# Predictions of a model fitted to DFT for real and hypothetical materials (not first-principles results)

When double perovskite LuNbO₆Sr₂ is calculated with ML-r2SCAN with spin–orbit coupling, the energy separation of the spin-split conduction bands is 0.0 meV. We ran ML-r2SCAN with spin–orbit coupling on HgRbTeI (P3m1) and found that its energy separation of the spin-split conduction bands is 18.9 meV. When Br₃Li₁₂O₁₃Pu₂Te₃ (P2₁/c) is calculated with ML-r2SCAN with spin–orbit coupling, the energy separation of the spin-split conduction bands is 0.0 meV. When LiMoO3F (Cm) is calculated with ML-r2SCAN with spin–orbit coupling, the energy separation of the spin-split conduction bands is 4.2 meV. We ran ML-r2SCAN with spin–orbit coupling on BaMgO₇P₂ (P2₁/c) and found that its energy separation of the spin-split conduction bands is 0.0 meV. When Cl₈La₂Sn (Imma) is calculated with ML-r2SCAN with spin–orbit coupling, the energy separation of the spin-split conduction bands is 0.0 meV. When C₄H₉NaO₇ (P1̄) is calculated with ML-r2SCAN with spin–orbit coupling, the energy separation of the spin-split conduction bands is 0.0 meV. We ran ML-r2SCAN with spin–orbit coupling on CaIn₂Te₄ (Cccm) and found that its energy separation of the spin-split conduction bands is 0.0 meV. We ran ML-r2SCAN with spin–orbit coupling on Al₃F₂O₄Tl (Amm2) and found that its energy separation of the spin-split conduction bands is 26.0 meV. We ran ML-r2SCAN with spin–orbit coupling on BrFIPu (R3m) and found that its energy separation of the spin-split conduction bands is 14.2 meV. We ran ML-r2SCAN with spin–orbit coupling on NOP (C2) and found that its energy separation of the spin-split conduction bands is 0.0 meV. When KO₆ScSe₂ (Pnma) is calculated with ML-r2SCAN with spin–orbit coupling, the energy separation of the spin-split conduction bands is 0.0 meV. When C₂₆H₃₆Mg₂O₂ (P1̄) is calculated with ML-r2SCAN with spin–orbit coupling, the energy separation of the spin-split conduction bands is 0.0 meV. We ran ML-r2SCAN with spin–orbit coupling on Zr6SiNiSn6O16 (Fm-3m) and found that its energy separation of the spin-split conduction bands is 0.0 meV. We ran ML-r2SCAN with spin–orbit coupling on C11H16N2O2S (P-1) and found that its energy separation of the spin-split conduction bands is 0.0 meV. We ran ML-r2SCAN with spin–orbit coupling on BaF₆Ir (R3̄) and found that its energy separation of the spin-split conduction bands is 0.0 meV.